Surrogate-model predictions for materials that may not exist (not calculations).

Q: What does an ML model of the study of adsorption in HSE06 (starting from r2SCAN's structures) give for orthorhombic Sr3Bi5(011) (space group Fdd2)?
A: The HSE06-calculated sulfur adsorption energy ΔE_S is -1.1 eV.

Task: estimate the ML-RPBE result for cubic AmPd3S4(211) (space group Pm-3n).
Answer: DFT (RPBE) adsorption energy for H* 0.0 eV

Task: estimate the ML model of the study of adsorption in HSE06+D4 (starting from r2SCAN's structures) result for the (201) surface of Al4GaFe27 (space group Pm).
Answer: E_ads(S) from HSE06+D4 -2.6 eV

Q: What does ML-RPBE give for the (010) surface of LaMg6Sn6 (space group Immm)?
A: The OH adsorption energy using the revised PBE functional of Hammer, Hansen and Nørskov is -1.3 eV.